Output of a DFT surrogate for materials that may not exist (not calculations):

MnYLi2B4H3O12 (R3) by ML-r2SCAN+U → energy of formation -2.43 eV/atom
RuBi2Ca3SO7 (P-1), Bi_S–S_Bi double antisite, charge: 0 by ML-r²SCAN → energy to exchange two nearby atoms 2.03 eV